{"compound": "triclinic Cu₂PdPtCl₁₂", "space_group": "P1̄", "method": "ML-r²SCAN and HSE06", "low-frequency dielectric constant": 6.1}
{"compound": "Sr2Si13Sc22", "space_group": "P21", "method": "ML-r²SCAN+U", "bulk elastic modulus [GPa]": 80}